Surrogate-model predictions

Calculations on a Ta_Si-Ti_Si pair in beta-Si3N4 with estimated HSE06 yield an E_bind for (Ta_Si–Ti_Si)′ formed from Ta_Si× + Ti_Si′ (isolated defects minus complex) of 0.77 eV. With estimated HSE06, we obtain for a Na_La-Si_La pair in hexagonal La2O3 an E_bind for neutral pair from neutral constituents (isolated defects minus complex) of 4.01 eV. Calculations on an As_N-N_Ga pair in wurtzite GaN (P63mc) with ML-predicted HSE06 yield an E_bind for (As_N–N_Ga)• formed from As_N× + N_Ga• (isolated defects minus complex) of 1.86 eV. With surrogate HSE06, we obtain for an O_Zr-Sb_Zr pair in ordered Hf0.5Zr0.5O2 (Pc) (an ordered alloy) an E_bind for Fermi level at the host's own trapped hole's level (isolated defects minus complex) of 0.21 eV. With estimated HSE06, we obtain for a Sc_Al-Sc_Al pair in sapphire (Al2O3) an E_bind for neutral pair from neutral constituents (isolated defects minus complex) of 0.12 eV. Calculations on a Be_Si-In_Si pair in 4H-SiC with surrogate HSE06 yield an E_bind for (Be_Si–In_Si)′′′ formed from Be_Si′′ + In_Si′ (isolated defects minus complex) of -0.84 eV. With estimated HSE06, we obtain for I on O's site next to Zr on Hf's site in monoclinic HfO2 (P21/c) an E_bind for (I_O–Zr_Hf)••••••• formed from I_O••••••• + Zr_Hf× (isolated defects minus complex) of -0.02 eV. Calculations on a C_N-K_B pair in h-BN with ML-predicted HSE06 yield an E_bind for neutral pair from neutral constituents (isolated defects minus complex) of 1.8 eV. Calculations on a V_O-Cu_i pair in α-quartz SiO2 with ML-HSE06 yield an E_bind for (V_O–Cu_i)•••• formed from V_O•• + Cu_i•• (isolated defects minus complex) of -2.41 eV. With ML-estimated HSE06, we obtain for Ge on Mo's site next to N on S's site in 2H-MoS2 (P63/mmc) an E_bind for (Ge_Mo–N_S)′′ formed from Ge_Mo′ + N_S′ (isolated defects minus complex) of -0.3 eV. With ML-predicted HSE06, we obtain for Cu on Ga's site next to K on Ga's site in zinc-blende GaAs (F-43m) an E_bind for (Cu_Ga–K_Ga)′′′ formed from Cu_Ga′′ + K_Ga′ (isolated defects minus complex) of -0.11 eV. Calculations on an As_Te-Be_Cd pair in zinc-blende CdTe (F-43m) with surrogate HSE06 yield an E_bind for EF at the VBM (isolated defects minus complex) of 0.17 eV.